ML-DFT (r2SCAN) gives Ba2Pt4CuSn3 in P-4m2 a reflectance (650 nm) of 55.2 %. ML-DFT (r2SCAN) gives Pt6CaGe4 in P-6m2 a reflectance (650 nm) of 49.7 %.